crystal & functional & remark & result \\
\hline
β-(In0.25Ga0.75)2O3/β-AlGaO3, (001) orientation, at the in-plane lattice constant of β-Al0.5Ga1.5O3 & an ML model of a dielectric-dependent hybrid with spin–orbit coupling & this method failed a lab check & conduction band offset of β-AlGaO3 with respect to β-In0.5Ga1.5O3 1.33 eV \\
β-In0.5Ga1.5O3/β-AlGaO3 on β-Al0.5In0.5GaO3(−201) & an ML model of a dielectric-dependent hybrid with spin–orbit coupling & this method failed a lab check & conduction band offset of β-AlGaO3 with respect to β-In0.5Ga1.5O3 0.81 eV \\
Ca0.5Pb0.5TiO3/LaGa0.5Sc0.5O3, (001) orientation, at the in-plane lattice constant of KTaO3 & an ML model of a dielectric-dependent hybrid with spin–orbit coupling & this method failed a lab check & conduction band offset of LaGa0.5Sc0.5O3 with respect to Ca0.5Pb0.5TiO3 2.92 eV \\
CaZr0.75Sn0.25O3/LaInO3, (001) orientation, at the in-plane lattice constant of SrTiO3 & an ML model of a dielectric-dependent hybrid with spin–orbit coupling & this method failed a lab check & conduction band offset of LaInO3 with respect to CaZr0.75Sn0.25O3 -0.82 eV \\